Estimated by a model fitted to DFT

At the estimated hybrid DFT (HSE06) level, Ca_Hf–Ca_Hf in monoclinic hafnium oxide in P2_1/c, monoclinic shows an E_bind (energy released on pairing) for Ca_Hf^{0} + Ca_Hf^{0} + h⁺ → (Ca_Hf-Ca_Hf)^{+1} of 0.81 eV. At the ML-estimated hybrid DFT (HSE06) level, Hf on Ga's site next to O on As's site in zinc-blende GaAs in F-43m shows an E_bind (energy released on pairing) for Hf_Ga^{+1} + O_As^{+1} → (Hf_Ga-O_As)^{+2} of 0.1 eV.